These calculated values have been blurred a little, so none is exact.

Using approximate hybrid DFT (HSE06), we find that the change in the band discontinuities ΔEv and ΔEc (In0.5Ga0.5As minus InP) for Fe replacing Ga or In at the interface of In0.5Ga0.5As grown on InP(001) (1.43×10¹⁴ cm⁻²) is about -0.03 eV.
Method: approximate DFT (r2SCAN); property: change in the band discontinuities ΔEv and ΔEc (In0.25Ga0.75N minus GaN); structure: Cl as an interstitial at the interface of In0.25Ga0.75N on GaN(0001) (2.85×10¹⁴ per cm²); value: about 0.97 eV.
Our approximate hybrid DFT (HSE06) estimate of the change in the band discontinuities ΔEv and ΔEc (In0.5Ga0.5As minus InP) for N replacing As or P at the interface of In0.5Ga0.5As grown on InP(001) (1.43×10¹⁴ cm⁻²) is 0.0 eV.
For interstitial Cl at the In0.25Ga0.75N/GaN(0001) interface (2.85×10¹⁴ cm⁻²), approximate DFT (r2SCAN) gives the change in the band discontinuities ΔEv and ΔEc (In0.25Ga0.75N minus GaN) as about 0.9 eV.
The change in the band discontinuities ΔEv and ΔEc (InAs minus GaSb) that approximate DFT (r2SCAN) assigns to B in place of Ga at the interface of InAs on GaSb(001) (1.33×10¹⁴ per cm²) is about 0.0 eV.
The table lists the approximate DFT (r2SCAN) change in the band discontinuities ΔEv and ΔEc (In0.5Ga0.5P minus GaAs) for Al replacing Ga or In at the interface of In0.5Ga0.5P grown on GaAs(001) (1.56×10¹⁴ cm⁻²) as 0.0 eV.
If you need the change in the band discontinuities ΔEv and ΔEc (Al0.25Ga0.75As minus GaAs) for the Al0.25Ga0.75As/GaAs(001) heterostructure with an interfacial As atom replaced by Bi (1.56×10¹⁴ cm⁻²), approximate DFT (r2SCAN) gives 0.0 eV.
The value we adopt for the approximate hybrid DFT (HSE06) change in the band discontinuities ΔEv and ΔEc (In0.5Al0.5As minus InP) of Fe replacing Al or In at the interface of In0.5Al0.5As grown on InP(001) (1.43×10¹⁴ cm⁻²) is 0.00 eV.
The approximate hybrid DFT (HSE06) result for the change in the band discontinuities ΔEv and ΔEc (In0.5Ga0.5As minus InP) of Sb replacing As or P at the interface of In0.5Ga0.5As grown on InP(001) (1.43×10¹⁴ cm⁻²) is about 0.01 eV.
For a system consisting of Sc replacing Al or In at the interface of In0.5Al0.5As grown on InP(001) (1.43×10¹⁴ cm⁻²), the approximate DFT (r2SCAN) change in the band discontinuities ΔEv and ΔEc (In0.5Al0.5As minus InP) is 0.0 eV.
Q: What is the approximate hybrid DFT (HSE06) change in the band discontinuities ΔEv and ΔEc (In0.5Al0.5P minus In0.5Ga0.5P) for the In0.5Al0.5P/In0.5Ga0.5P(001) heterostructure with an interfacial P atom replaced by As (1.55×10¹⁴ cm⁻²)? A: 0.0 eV.
Approximate hybrid DFT (HSE06) puts the change in the band discontinuities ΔEv and ΔEc (In0.25Ga0.75N minus GaN) for Cd replacing Ga or In at the interface of In0.25Ga0.75N grown on GaN(0001) (2.85×10¹⁴ cm⁻²) (remark: a nearly equal site gives another shift) at 0.28 eV.
Density functional theory with approximate DFT (r2SCAN) puts the change in the band discontinuities ΔEv and ΔEc (In0.5Al0.5As minus InP) for B replacing Al or In at the interface of In0.5Al0.5As grown on InP(001) (1.43×10¹⁴ cm⁻²) at about 0.01 eV.
With exchange and correlation described by approximate DFT (r2SCAN), the change in the band discontinuities ΔEv and ΔEc (InAs minus GaSb) for the InAs/GaSb(001) heterostructure with an interfacial Sb atom replaced by P (0.66×10¹⁴ cm⁻²) is 0.00 eV.
